Estimated by a model fitted to DFT

a CaCl2 (010)/Ba2CaWO6 (101) stack was studied in ML-r2SCAN+rVV10, where its interfacial work of separation equals 0.68 J m-2.

P213 RhSi(110) on Cmmm Nb5B6(010) was studied in ML-r2SCAN+rVV10, where its interfacial work of separation equals 4.26 J m-2.

Within ML-r2SCAN+rVV10, a fcc Co (110)/Fe3O4 (110) stack is found to have an interfacial work of separation of 2.91 J m-2.

Within ML-r2SCAN+rVV10, Pm-3m ZrIr3(100) on P4/mmm CoPt(101) is found to have an interfacial work of separation of 4.51 J m-2.

Within ML-r2SCAN+rVV10, a hexagonal BN (0001)/BaMg2P2 (10-11) stack is found to have an interfacial work of separation of 0.34 J m-2.

Within ML-r2SCAN+rVV10, a CuAu3 (100)/Ca3WO6 (10-1) stack (remark: this method failed a lab check: work of separation) is found to have an interfacial work of separation of 1.24 J m-2.

Within ML-r2SCAN+rVV10, a Ni3Si (100)/NaBr (100) stack (remark: this method failed a lab check: work of separation) is found to have an interfacial work of separation of 0.63 J m-2.

Within ML-r2SCAN+rVV10, a Mo3Te4 (10-11)/Ba2ZnSb2 (010) stack (remark: this method failed a lab check: work of separation) is found to have an interfacial work of separation of 0.87 J m-2.

Within ML-r2SCAN+rVV10, a HfGe2 (001)/CuSe2 (010) stack is found to have an interfacial work of separation of 1.35 J m-2.

a NbIr (100)/ZrOS (100) stack was studied in ML-r2SCAN+rVV10 (remark: this method failed a lab check: work of separation), where its interfacial work of separation equals 2.75 J m-2.

Within ML-r2SCAN+rVV10, an Ac (100)/Rb3AuO (110) stack (remark: this method failed a lab check: work of separation) is found to have an interfacial work of separation of 1.56 J m-2.

the Pt3Sn (111)–NbN (110) interface was studied in ML-r2SCAN+rVV10 (remark: this method has passed no lab check, and failed one on pairs that react), where its interfacial work of separation equals 3.27 J m-2.